Estimated by a model fitted to DFT

[ML-DFT-HSE06] β-Ga2O3 (C2/m), Y-H pair (Y_Ga–H_i): association energy (isolated defects minus complex) for Y_Ga⁰ + H_i⁺¹ ⇌ (Y_Ga–H_i)⁺¹ = 0.13 eV
[ML-estimated DFT-HSE06] tetragonal TiSrO3, B-O pair (B_Ti–O_Sr): association energy (isolated defects minus complex) for B_Ti⁰ + O_Sr⁺² ⇌ (B_Ti–O_Sr)⁺² = 0.65 eV
[ML-estimated DFT-HSE06] wurtzite AlN (P63mc), As-Ge pair (As_N–Ge_Al): association energy (isolated defects minus complex) for As_N⁺¹ + Ge_Al⁺¹ ⇌ (As_N–Ge_Al)⁺² = -0.27 eV
[estimated DFT-HSE06] hexagonal La2O3 (P-3m1), C-Si pair (C_O–Si_O): association energy (isolated defects minus complex) for C_O⁻¹ + Si_O⁻¹ ⇌ (C_O–Si_O)⁻² = 1.53 eV
[ML-predicted DFT-HSE06] bixbyite In2O3, Te-F pair (Te_O–F_i): association energy (isolated defects minus complex) for Fermi level at the conduction band minimum = 0.42 eV
[ML-estimated DFT-HSE06] CuAu-I ordered GaInAs2, O-Zn pair (O_As–Zn_Ga), ordered alloy structure: association energy (isolated defects minus complex) for neutral pair from neutral constituents = 1.31 eV
[ML-predicted DFT-HSE06] CaF2 (Fm-3m), S-N pair (S_F–N_i): association energy (isolated defects minus complex) for S_F⁻¹ + N_i⁻¹ ⇌ (S_F–N_i)⁻² = -0.11 eV
[estimated DFT-HSE06] α-Al2O3 (R-3c), Be on Al's site next to C on O's site: association energy (isolated defects minus complex) for neutral pair from neutral constituents = 2.75 eV
[ML-estimated DFT-HSE06] monoclinic HfO2 (P21/c), Fe on Hf's site next to N on O's site: association energy (isolated defects minus complex) for Fe_Hf⁻¹ + N_O⁺³ ⇌ (Fe_Hf–N_O)⁺² = 2.08 eV
[ML-DFT-HSE06] anatase (TiO2), F-Cl pair (F_O–Cl_i): association energy (isolated defects minus complex) for F_O⁺¹ + Cl_i⁺¹ ⇌ (F_O–Cl_i)⁺² = 0.02 eV
[ML-predicted DFT-HSE06] 4H-SiC (P63mc), Bi-Pt pair (Bi_C–Pt_C): association energy (isolated defects minus complex) for neutral pair from neutral constituents = 1.27 eV
[ML-DFT-HSE06] periclase (MgO), Ge-vacancy pair (Ge_Mg–V_Mg): association energy (isolated defects minus complex) for Ge_Mg⁺² + V_Mg⁻¹ ⇌ (Ge_Mg–V_Mg)⁺¹ = 1.39 eV
[ML-estimated DFT-HSE06] zinc-blende SiGe, Sn-H pair (Sn_Si–H_i), ordered alloy structure: association energy (isolated defects minus complex) for Sn_Si⁰ + H_i⁺¹ ⇌ (Sn_Si–H_i)⁺¹ = 0.08 eV
[estimated DFT-HSE06] wurtzite ZnO, Cu-Li pair (Cu_i–Li_i): association energy (isolated defects minus complex) for Fermi level at the valence band maximum = -0.82 eV
[ML-predicted DFT-HSE06] ZnGaInO4 (P2/m), Fe-H pair (Fe_Zn–H_i), ordered alloy structure: association energy (isolated defects minus complex) for neutral pair from neutral constituents = 0.18 eV
[ML-predicted DFT-HSE06] HfZrO4 (Pc), Na on Hf's site next to interstitial Be, an ordered alloy: association energy (isolated defects minus complex) for Fermi level at the conduction band minimum = -0.04 eV
[ML-predicted DFT-HSE06] wurtzite GaN, Fe-Ga pair (Fe_Ga–Ga_i): association energy (isolated defects minus complex) for Fe_Ga⁻¹ + Ga_i⁺¹ ⇌ (Fe_Ga–Ga_i)⁰ = 1.95 eV
[ML-DFT-HSE06] zinc-blende CdTe, Ag-S pair (Ag_Cd–S_Te): association energy (isolated defects minus complex) for Fermi level at the conduction band minimum = 0.14 eV
[surrogate DFT-HSE06] monoclinic ZrO2 (P21/c), Hf-P pair (Hf_Zr–P_O): association energy (isolated defects minus complex) for Hf_Zr⁰ + P_O⁺³ ⇌ (Hf_Zr–P_O)⁺³ = 0.1 eV
[ML-predicted DFT-HSE06] β-Si3N4 (P63/m), Mg-C pair (Mg_Si–C_i): association energy (isolated defects minus complex) for neutral pair from neutral constituents = 4.42 eV
[surrogate DFT-HSE06] cubic diamond (C), Mg-F pair (Mg_C–F_i): association energy (isolated defects minus complex) for neutral pair from neutral constituents = 4.57 eV
[ML-estimated DFT-HSE06] α-quartz GeO2 (P3121), Cl on O's site next to Hf on Ge's site: association energy (isolated defects minus complex) for Cl_O⁺¹ + Hf_Ge⁺¹ ⇌ (Cl_O–Hf_Ge)⁺² = 0.04 eV
[ML-estimated DFT-HSE06] rutile SnO2 (P42/mnm), Mg-Zn pair (Mg_Sn–Zn_Sn): association energy (isolated defects minus complex) for Mg_Sn⁰ + Zn_Sn⁰ ⇌ (Mg_Sn–Zn_Sn)⁰ = 1.54 eV
[ML-DFT-HSE06] 2H-MoS2 (P63/mmc), Se on S's site next to Si on Mo's site: association energy (isolated defects minus complex) for neutral pair from neutral constituents = -0.02 eV
[estimated DFT-HSE06] cubic BAs (F-43m), Te-vacancy pair (Te_As–V_As): association energy (isolated defects minus complex) for Te_As⁺¹ + V_As⁰ ⇌ (Te_As–V_As)⁺¹ = 0.43 eV
[ML-DFT-HSE06] BN (F-43m), Ag-vacancy pair (Ag_B–V_B): association energy (isolated defects minus complex) for Fermi level at the valence band maximum = 2.83 eV
[ML-DFT-HSE06] ZB GaAs, Fe-Sc pair (Fe_Ga–Sc_Ga): association energy (isolated defects minus complex) for Fe_Ga⁻¹ + Sc_Ga⁰ ⇌ (Fe_Ga–Sc_Ga)⁻¹ = 0.05 eV
[estimated DFT-HSE06] ZB InP, Ca-F pair (Ca_In–F_i): association energy (isolated defects minus complex) for neutral pair from neutral constituents = 1.19 eV